Approximate values from a learned model

In0.9375Ga0.0625As–GaP0.5625Sb0.4375 heterointerface, coherently strained to (110)-oriented GaP by ML-HSE06 with spin–orbit coupling (remark: this method failed a lab check) => electron barrier from the first layer into the second 0.68 eV
a-Sr0.65Si0.35O0.747N0.402 by ML-r²SCAN+rVV10 (remark: a learned potential made the glass) => Young's modulus 72 GPa
LaCuO3(10-14) contact to Sb2Se3(100) by ML-r²SCAN+rVV10 with HSE06 band edges (remark: this method failed a lab check) => electron barrier 0.96 eV
CrSi2 in P6222, No. 180, H interstitial defect (H_i), under the most favorable growth conditions for the defect by ML-r²SCAN with HSE06 band edges (remark: further charges may be stable) => formation energy with Fermi level in mid gap 2.55 eV
Ag3Sn2Ge3P6 in I-43m, S on P's site by ML-HSE06 hybrid DFT (remark: further charges may be stable) => transition level above valence band (+1/0) 0.42 eV
P-6m2 WN(0001) on C2/c SnNb2O6(100) by ML-r²SCAN+rVV10 with HSE06 band edges (remark: this method failed a lab check) => electron barrier 0.69 eV
TiO2 in Pbcn, No. 60, Ga on the Ti site (Ga_Ti), under the most favorable growth conditions for the defect by ML-r²SCAN with HSE06 band edges (remark: further charges may be stable) => formation energy with Fermi level in mid gap 0.48 eV
Cd(0001)/BaWO4(001) interface by ML-r²SCAN+rVV10 with HSE06 band edges => electron barrier 1.90 eV
Ca2PbSe3 in C2/c, No. 15 by ML-DD-r²SCANH with spin-orbit coupling => predicted band gap 2.47 eV
Hg3CdGa2S2Cl6 in P-1, No. 2 by ML-HSEsol (remark: without LO-TO splitting) => highest zone-center phonon 404 cm⁻¹
Zr in Al at 400 K by ML-r2SCAN meta-GGA => free energy of segregation to grain boundaries -0.47 eV
Eu3Dy2Mn4Si3Ge2 in P2/m, No. 10 by ML-r2SCAN meta-GGA => formation energy -0.64 eV per atom
CdNi2UO6 in R3, No. 146 by ML-r²SCAN+U => hole mass 3.6 m_e
RhPdGe2 in Pmn21, No. 31 by ML-r2SCAN meta-GGA => plasma frequency 3.85 eV
YMnCrAgTeO9 in P21/c, No. 14 by ML-r2SCAN meta-GGA => bulk modulus 148 GPa
Sr3Cd2As2Se2 in Pnnm, Mn on As's site by ML-HSE06 hybrid DFT (remark: further charges may be stable) => transition level above valence band (0/-1) 0.71 eV
SrPd3P in Aea2, No. 41, (001) surface by ML-r2SCAN meta-GGA => work function 2.88 eV
Mg2Sb2Te5 in P212121, No. 19, (010) surface by ML-r2SCAN meta-GGA => surface energy 0.24 J/m²
Tm3B5O12 in Pmna, No. 53, Zr on the Tm site (Zr_Tm) by ML-DD-RSH-CAM (remark: further charges may be stable; 4f levels left out) => transition level above valence band (+1/0) 6.00 eV
a-Si6Te45Se49 by ML-r²SCAN+rVV10 (remark: a learned potential made the glass) => formation energy 0.03 eV/atom
CaScO(AsO4) in C2/c, No. 15 by ML-HSE06 hybrid DFT => electronic permittivity 3.22
N12SiTm6 in Pmm2, No. 25 by ML-r2SCAN meta-GGA => formation energy -1.35 eV per atom
K2Li2Y2Cl5F5 in P21/c, No. 14 by ML-r²SCAN+rVV10 => predicted band gap 6.02 eV
amorphous Si53Ta47 oxide by ML-HSE06 hybrid DFT (remark: a learned potential made the glass) => predicted gap with tail states 5.11 eV
Y2NbSbPb4O12 in R-3 by ML-r2SCAN meta-GGA => static dielectric constant 63.6
Pt6BiSb in P4/mmm, No. 123 by ML-r2SCAN meta-GGA => bulk modulus 181 GPa
CsKSeO3·2H2O in Cm, No. 8 by ML-r2SCAN meta-GGA => electron effective mass 1.13 electron masses
Tl3MoF7 in Cm, No. 8, temp. 300 K by ML-r²SCAN+U => isotopically pure lattice thermal conductivity 0.53 W/(m K)
Pd3GeO8 in P-3m1 by ML-r2SCAN meta-GGA => formation energy -0.72 eV per atom
amorphous 30.4La2O3·29.6Al2O3·40SiO2 by ML-r²SCAN+rVV10 (remark: a learned potential made the glass) => formation energy -3.40 eV/atom
Cu(001) on GaPO4(01−12) (berlinite structure) by ML-r²SCAN+rVV10 with HSE06 band edges => electron barrier 2.43 eV
Y2Fe15Co2 in C2 by ML-r2SCAN meta-GGA => plasma frequency 3.37 eV